Predictions of a model fitted to DFT (not calculations):

According to ML-r2SCAN meta-GGA, Ti2NbCo3Ni4 (P1, triclinic) has an interband ε_2 at 2 eV of 33.0.
At the ML-r2SCAN meta-GGA level, ordered Zr0.2Ti0.8Cu (P4/mmm, tetragonal) shows an interband ε_2 at 2 eV of 13.5.
According to ML-r2SCAN meta-GGA, BiNiSr (Pnma, orthorhombic) has an interband ε_2 at 2 eV of 9.8.
According to ML-r2SCAN meta-GGA, MnCo3Al2 (P4/mmm, tetragonal) has an interband ε_2 at 2 eV of 17.3.